Compound	Space group	Case	Functional	Remark	Result
Fr2KB3S9	P-42m	-	ML-r²SCAN+rVV10	-	shear modulus G 8.9 GPa
Zr2TiO6	Cmm2	-	ML-r²SCAN	-	B_0 202 GPa
monoclinic Ba2Bi2O5(10-1) with a hexagonal TaB2(0001) overlayer	-	-	ML-r²SCAN+rVV10	this method failed a lab check	W_sep 2.28 J m⁻²
YNi2Ge2	I4/mmm	-	ML-r²SCAN	-	electron-phonon resistivity at 300 K 21.3 μΩ-cm
In2Ga3P3O3	Cm	-	ML-HSE06	-	predicted E_g 1.61 eV
TaCr2 on top of AlGaSb2(001)	-	-	ML-r²SCAN	-	interfacial energy per unit area (γ_int) 1.05 J m⁻²
Zn4Ni9GePt	Pm	(10-1) surface	ML-r²SCAN	-	work function φ 4.63 eV
amorphous SiO2/HfO2 with an oxide layer of 75% Na and 25% Nb	-	-	ML-r²SCAN	a learned potential made the glass; this method failed a lab check; the HfO2 is largely crystalline	threshold-voltage change (ΔV_TH) -1.374 V
interface of KNbO3 with CaZr0.75Ti0.25O3, strained to SrHf0.5Ti0.5O3 (001)	-	-	an ML model of a dielectric-dependent hybrid+SOC	this method failed a lab check	band offset VBM(KNbO3) − VBM(CaZr0.75Ti0.25O3) 0.46 eV
a-SiO2/a-HfO2 heterostructure with a ternary oxide interlayer of 50 cation% Sm and 50 cation% Te	-	-	ML-r²SCAN	a learned potential made the glass; this method failed a lab check; the HfO2 is largely crystalline	threshold-voltage change (ΔV_TH) -0.532 V
Li2MgSi	P-43m	Mg vacancy	ML-HSE06	further charges may be stable	(0/1-) thermodynamic transition level above the valence band edge 0.00 eV
Cu3Ag on amorphous Al2O3	-	-	ML-r²SCAN	a learned potential made the glass; this method failed a lab check	effective gate work function φ_m,eff 4.08 eV